1. cubic La3Pt4Sn (space group Im-3m, No. 229): ML-DFT (r2SCAN) predicted band gap 0.0 eV
2. Ge18Te82 glass: an ML model of a learned potential ρ 5.4 g/cm3
3. rhombohedral LiScO2 (space group R-3m, No. 166): ML-hybrid DFT (HSE06) predicted band gap 5.7 eV
4. AlSb/In0.6875Al0.3125As0.875Sb0.125 heterojunction, strained to GaSb (001): ML-HSE06 with spin–orbit coupling (remark: this method failed a lab check) band offset VBM(AlSb) − VBM(In0.6875Al0.3125As0.875Sb0.125) 0.2 eV
5. rhombohedral LiScF6(01-1) slab (space group R-3, No. 148): ML-r2SCAN+U ionization potential (IP) 10.0 eV
6. triclinic K3NpMo2O10 (space group P-1, No. 2): ML-DFT (r2SCAN) electron band mass 35 m_0
7. orthorhombic CaB4O7 (space group Pmn2_1, No. 31): ML-hybrid DFT (HSE06) high-frequency dielectric constant ε_∞ 3.0
8. Gd2VC2 (space group P-3m1), (0001) surface: ML-r2SCAN+rVV10 work function Φ 3.6 eV
9. orthorhombic Li2MgGeS4 (space group Cmce, No. 64): ML-hybrid DFT (HSE06) high-frequency dielectric constant ε_∞ 4.5
10. Ni(111) on IrSi(011): ML-r2SCAN+rVV10 (remark: this method failed a lab check) ideal work of separation (W_sep) 3.8 J m⁻²
11. rhombohedral Bi3SbSe6 (space group R-3m, No. 166): ML-HSE06 with spin–orbit coupling hole effective mass m_h* 0.3 m_0
12. orthorhombic YMgAlB6 (space group Pmma, No. 51): ML-DFT (r2SCAN) heat of formation -0.4 eV atom⁻¹
13. rhombohedral ordered Ba0.25Sr0.75 (space group R-3m, No. 166): ML-DFT (r2SCAN) predicted band gap 0.0 eV
14. 61.3Y2O3–22.6TiO2–16.1HfO2 glass (mol%): ML-DFT (r2SCAN) (remark: a learned potential made the glass) total dielectric constant (electronic + ionic) 20
15. triclinic Ca2AgN (space group P-1, No. 2): ML-r2SCAN, quasi-harmonic to first order mean linear thermal expansion coefficient at 300 K from r2SCAN 16 ×10⁻⁶ K⁻¹
16. ZnIn6SiAs8 (space group F-43m), (110) surface: ML-DFT (r2SCAN) ionization potential (IP) 5.1 eV
17. monoclinic Tl4GaBi3Te8 (space group Cc, No. 9): ML-G0W0 with spin-orbit coupling predicted band gap 0.7 eV
18. tetragonal Zr3Ru4Sb(110) slab (space group P4/mmm, No. 123): ML-RPBE DFT (RPBE) adsorption energy for N* -1.1 eV
19. orthorhombic SrIn2O4 (space group Pnma, No. 62), Sc substitutional on Sr (Sc_{Sr}): ML-r2SCAN with HSE06 band edges (remark: further charges may be stable) E(+1/0) - E_VBM 3.5 eV
20. Ir(111) on AlN(11−20): ML-r2SCAN+rVV10 with HSE06 band edges Schottky barrier height for electrons 3.3 eV
21. amorphous Sb25Ge6Te69: ML-r2SCAN+D3 (remark: a learned potential made the glass) formation energy per atom (ΔE_f) 0.0 eV atom⁻¹
22. trigonal MnCrHfO7 (space group P-31c, No. 163): ML-r2SCAN+U bulk modulus B_0 60 GPa
23. SrHf2B3AsPd4Ru5 (space group P4/mbm): ML-DFT (r2SCAN) plasma frequency ω_p 2.9 eV
24. amorphous Co64Mg36 oxynitride with 33% N: ML-r2SCAN+rVV10 (remark: a learned potential made the glass) formation energy per atom (E_form) -1.4 eV atom⁻¹